# ML estimates for real and hypothetical materials

ML-DFT (r2SCAN) run on C17H13NO3 (P-1) (remark: without LO-TO splitting) finished: highest optical phonon frequency at Γ = 3164 cm-1
ML-r2SCAN+rVV10 with HSE06 band edges run on cubic HoTl (110)/orthorhombic Ca2SnO4 (010) (remark: this method failed a lab check; 4f levels left out) finished: Schottky barrier to the conduction band = 0.4 eV
ML-r2SCAN+D3 run on amorphous Ge11Si89 (remark: a learned potential made the glass) finished: energy of formation = -0.5 eV atom⁻¹
ML-DFT (r2SCAN) run on crystalline NbWC2/amorphous ZrO2 gate stack, interfacial oxygen 7 nm⁻² (remark: a learned potential made the glass; this method failed a lab check) finished: metal gate effective work function = 4.3 eV
ML-r2SCAN+rVV10 with HSE06 band edges run on hexagonal InN (10-10)/cubic Rb2O (100) heterojunction finished: valence-band edge of InN above that of Rb2O = -0.6 eV
ML-DD-RSH-CAM run on MgCu2GeSe2Te2 (Pmn21), nitrogen substitutional on selenium (N_{Se}) (remark: further charges may be stable) finished: (0/1-) acceptor level above the valence band = 0.3 eV
ML-DFT (r2SCAN) run on amorphous As78Sn22 oxide (remark: a learned potential made the glass) finished: DC dielectric constant = 9
ML-hybrid DFT (HSE06) run on GaB4As5 (C2) finished: estimated VBM–CBM gap = 1.6 eV
ML-DFT (r2SCAN) run on Hf3B2N (Immm) finished: ρ(300 K) = 20 μΩ·cm
ML-DFT (r2SCAN) run on OsSi4As4 (P1) finished: average electron effective mass = 0.4 m₀
ML-DFT (r2SCAN) run on interface between LaRh3 and ZnTe (110) finished: interfacial energy γ = -0.4 J m⁻²
ML-DFT (r2SCAN) run on Sn5Rh3Dy2 (Cmc21), (1 0 0) surface plane finished: work function = 4.2 eV